ML estimates for known or invented materials (not simulated directly)

* Cu(111) coating on Ta3N5(011): ML-r2SCAN+rVV10 with HSE06 band edges electron barrier 0.1 eV
* Cu(111) coating on CaTiO3(001): ML-r2SCAN+rVV10 with HSE06 band edges electron barrier 0.3 eV